Surrogate-model predictions for real and hypothetical materials

Calculations on CoF3 (cobalt trifluoride) in I41/amd, No. 141 with ML-r2SCAN+U yield a modulus of elasticity in shear of 40 GPa.
Calculations on cubic Cu3TaTe4 (100) deposited on monoclinic CuAl (001) with ML-r2SCAN+rVV10 (remark: this method failed a lab check) yield an interface separation energy of 1.2 J/m^2.
With ML-HSE06, we obtain for Li2SnGeSe4 in Cm an estimated energy gap of 2.0 eV.
With ML-r2SCAN+rVV10, we obtain for GaNbBa2 in R3m, No. 160 a modulus of elasticity in shear of 7 GPa.
With ML-r2SCAN+rVV10, we obtain for a-P41Te24S35 (at.%) (remark: a learned potential made the glass) a per-atom formation energy of 0.0 eV per atom.
With ML-r2SCAN with HSE06's shift, we obtain for amorphous Mo61Ba25Si7Zr7 oxide (remark: a learned potential made the glass; this method failed a lab check) an estimated Tauc-plot optical bandgap of 4.3 eV.
Calculations on the Ti4N5 (113) surface in Fmmm, No. 69 with ML-r2SCAN yield a surface formation energy of 1.3 J/m^2.
With ML-HSE06, we obtain for TcO2 in Pmmn an estimated energy gap of 1.7 eV.